Machine-learning estimates, not calculations

Task: estimate the ML-estimated HSE06 result for the nearest-neighbour configuration of substitutional C on the N site and one Mn atom in place of a host Al atom in wurtzite AlN.
Answer: binding energy (positive if they attract) (C_N(0) + Mn_Al(0) → C_N–Mn_Al(0)) 1.32 eV

Task: estimate the ML-estimated HSE06 result for W on the Zr site beside substitutional Cu on the Zr sublattice in monoclinic ZrO2.
Answer: stabilization energy of the pair in Cu_Zr(+1) + W_Zr(+2) → Cu_Zr–W_Zr(+3) 0.08 eV